Rough figures, taken from calculations and perturbed at random

crystal; case; functional; (0/+) donor level above the valence band [eV]
baddeleyite-type HfO2; defect pair of substitutional Y on the Hf site and Cu in an interstitial position; approximate HSE06; 2.76